Within ML-r²SCAN, PbZnF5 (C2/c) is found to have a predicted band gap of 0.37 eV.
Cr2Ta3O12 (#13) was studied in ML-r²SCAN, where its predicted band gap equals 0.00 eV.
Within ML-r²SCAN+rVV10, La6Sb5S (#12) is found to have a predicted band gap of 0.00 eV.
NiSbY4 (#12) was studied in ML-r²SCAN+rVV10, where its predicted band gap equals 0.00 eV.
Within ML-r²SCAN, Na3GdAs2 (#164) is found to have a predicted band gap of 0.88 eV.
MgSr3O4 (#26) was studied in ML-r²SCANh, where its predicted band gap equals 4.40 eV.
La2ZnO4 (#62) was studied in ML-r²SCAN, where its predicted band gap equals 3.37 eV.
Within ML-r²SCAN, ReY3 (#194) is found to have a predicted band gap of 0.00 eV.
CaPdGa2Ge (Imm2) was studied in ML-r²SCAN, where its predicted band gap equals 0.00 eV.
V3TcO8 (P-421m) was studied in ML-r²SCAN+U, where its predicted band gap equals 0.18 eV.
Within ML-r²SCAN+rVV10, CaC3 (#6) is found to have a predicted band gap of 0.00 eV.
Ca7Y8Mg8GeNb8O48 (#1) was studied in ML-r²SCAN, where its predicted band gap equals 2.73 eV.
SrSbSe2F (#129) was studied in ML-r²SCAN+rVV10, where its predicted band gap equals 0.08 eV.
CoRh3Ga2 (#62) was studied in ML-r²SCAN, where its predicted band gap equals 0.00 eV.
Within ML-r²SCAN, V5Ga4Fe6Ni5Rh (#139) is found to have a predicted band gap of 0.00 eV.
CdSnP14 (#62) was studied in ML-optB86b-vdW, where its predicted band gap equals 1.23 eV.
Co31La (#221) was studied in ML-r²SCAN, where its predicted band gap equals 0.00 eV.
Within ML-vdW-DF-cx, V2Te (#129) is found to have a predicted band gap of 0.00 eV.
Within ML-r²SCANh, RhSc3Nb4(PO4)8(SO4)4 (#1) is found to have a predicted band gap of 2.68 eV.
GaBa4CuO4(CO3)2 (#121) was studied in ML-r²SCAN, where its predicted band gap equals 1.13 eV.
Within ML-r²SCAN, PdSiSe (#198) is found to have a predicted band gap of 0.31 eV.
Within ML-r²SCAN, Sr3Sc12Zn (#123) is found to have a predicted band gap of 0.00 eV.
NbMo6Cr (#38) was studied in ML-r²SCAN, where its predicted band gap equals 0.00 eV.
CdCaF4 (#15) was studied in ML-GGA-PBEsol, where its predicted band gap equals 4.25 eV.